C10H16N6S (P-1) | ML-r2SCAN+rVV10 | compressional wave velocity: 3.8 km s⁻¹